Machine-learning estimates, not calculations

1. Im-3m K(100) on Fm-3m Rh(100): ML-estimated r2SCAN+rVV10 work of separation W_sep 1.4 J/m^2
2. C2/m Nb₂Se(100)/P6₃/mcm Hf₅Ge₃(101̄0) interface: ML-estimated r2SCAN+rVV10 work of separation W_sep 2.9 J/m^2
3. I4/mcm Ta₅Si₃(110)/Pm3̄n V₃Sb(110) interface: ML-estimated r2SCAN+rVV10 work of separation W_sep 5.2 J/m^2
4. I4/mcm Fe₂B(001)/P4₁32 Nb₃Al₂C(100) interface: ML-estimated r2SCAN+rVV10 work of separation W_sep 4.3 J/m^2
5. P3̄m1 Sc₂C(0001)/R3̄m Bi₄Se₃(0001) interface: ML-estimated r2SCAN+rVV10 work of separation W_sep 2.6 J/m^2
6. Pm3̄m SrMg(110)/P6̄m2 LiPd(101̄0) interface: ML-estimated r2SCAN+rVV10 work of separation W_sep 2.4 J/m^2
7. Pm3̄m ScPt(110)/Fm3̄m Pt(111) interface: ML-estimated r2SCAN+rVV10 work of separation W_sep 4.2 J/m^2
8. I4/mmm NbGa3(112) on I-42m NiSi3P4(102): ML-estimated r2SCAN+rVV10 (remark: this method failed a lab check: work of separation) work of separation W_sep 1.6 J/m^2
9. Cmcm YGe(010)/C2 BaTi₂O₅(001) interface: ML-estimated r2SCAN+rVV10 (remark: this method failed a lab check: work of separation) work of separation W_sep 0.9 J/m^2
10. Fm3̄m LaH₂(111)/Fm3̄m Ni(100) interface: ML-estimated r2SCAN+rVV10 work of separation W_sep 2.8 J/m^2
11. I4/mmm In(110)/P6₃/mcm Sc₅Si₃(0001) interface: ML-estimated r2SCAN+rVV10 work of separation W_sep 2.2 J/m^2
12. Pa3̄ PdSb₂(100)/Pm3̄m LaMg(100) interface: ML-estimated r2SCAN+rVV10 work of separation W_sep 2.2 J/m^2
13. I4/mmm In(101)/I4₁/a BaMoO₄(001) interface: ML-estimated r2SCAN+rVV10 (remark: this method failed a lab check: work of separation) work of separation W_sep 0.4 J/m^2
14. Pnma Pd₃B(110)/Cmc2₁ Ag₂GeS₃(100) interface: ML-estimated r2SCAN+rVV10 (remark: this method failed a lab check: work of separation) work of separation W_sep 1.3 J/m^2
15. Fddd TiSi2(111) on Fm-3m BaO(100): ML-estimated r2SCAN+rVV10 (remark: this method failed a lab check: work of separation) work of separation W_sep 1.1 J/m^2
16. Pnma Ni2Si(001) on I4/mmm In(101): ML-estimated r2SCAN+rVV10 work of separation W_sep 2.4 J/m^2
17. P6₂22 TaGe₂(0001)/I4/mcm Mo₅Ge₃(110) interface: ML-estimated r2SCAN+rVV10 work of separation W_sep 3.6 J/m^2
18. Pm3̄m SmRh(111)/P6₃/mmc WSe₂(0001) interface: ML-estimated r2SCAN+rVV10 (remark: this method failed a lab check: work of separation) work of separation W_sep 1.2 J/m^2
19. Pnma TiB(001) on Cmcm LaRh(010): ML-estimated r2SCAN+rVV10 work of separation W_sep 2.3 J/m^2
20. Al(001) on Nb-ended NbB2(0001) (aluminium diboride structure): ML-estimated r2SCAN+rVV10 (remark: this method has passed no lab check, and failed one on pairs that react) work of separation W_sep 4.4 J/m^2
21. P4₂/mnm TiO₂(110)/Fmmm Cs₂P₃(111) interface: ML-estimated r2SCAN+rVV10 work of separation W_sep 0.6 J/m^2
22. Pm3̄m FeNi₃(110)/P6₃/mcm Nb₅N₆(101̄2) interface: ML-estimated r2SCAN+rVV10 work of separation W_sep 3.3 J/m^2
23. Cmcm TiSi2(021) on Fm-3m Ag(110): ML-estimated r2SCAN+rVV10 work of separation W_sep 2 J/m^2
24. P3̄m1 Ta₂C(011̄1)/Fm3̄m GdSb(100) interface: ML-estimated r2SCAN+rVV10 work of separation W_sep 2.4 J/m^2
25. Ccce AuSn4(010) on I-4 Ni3P(110): ML-estimated r2SCAN+rVV10 work of separation W_sep 1.8 J/m^2
26. Pm-3m SrTl(110) on Fm-3m BaO(100): ML-estimated r2SCAN+rVV10 (remark: this method failed a lab check: work of separation) work of separation W_sep 0.7 J/m^2
27. Pm3̄m PrHg(111)/Pm3̄m SmRh(111) interface: ML-estimated r2SCAN+rVV10 work of separation W_sep 2.7 J/m^2
28. P4/nmm BiOI(001)/R3̄m NaLuS₂(0001) interface: ML-estimated r2SCAN+rVV10 work of separation W_sep 0.3 J/m^2
29. Cmcm SrSn(010) on Pnma TiB(001): ML-estimated r2SCAN+rVV10 work of separation W_sep 1.7 J/m^2
30. P42/mnm CrO2(100) on R-3m Ti8C5(01-12): ML-estimated r2SCAN+rVV10 work of separation W_sep 3.9 J/m^2
31. Fm3̄m Cu(111)/Pa3̄ ZnSe₂(100) interface: ML-estimated r2SCAN+rVV10 (remark: this method failed a lab check: work of separation) work of separation W_sep 1.6 J/m^2
32. Zr(0001) on B-ended VB2(0001) (aluminium diboride structure): ML-estimated r2SCAN+rVV10 (remark: this method has passed no lab check, and failed one on pairs that react) work of separation W_sep 5.9 J/m^2